Estimates, from a fitted model

Columns: ML-estimated unit-cell parameter a [angstroms]; ML-estimated melting temperature [K]
Au1 Er4 Pd1 (F4̄3m) is 10.89 1437
Tm₀.₂Ho₀.₈Ni₂B₂C (I4/mmm) is 3.554 2025
Na4 O12 Si5 (Fd3̄m) is 10.17 1354
Er1 Ga1 S4 Zn1 (R3̄m) is 5.967 1450
Ni₂.₈₂Fe₀.₁₈Co₀.₀₁Ge₀.₉₇S₀.₀₂ (Pm3̄m) is 4.203 1343
Mn1 O13 W6 (R3̄) is 6.90 1808
Ce1 Sn1 Zn1 (P6₃/mmc) is 4.524 1461
Zn4Ga2N (I41/amd) is 6.92 713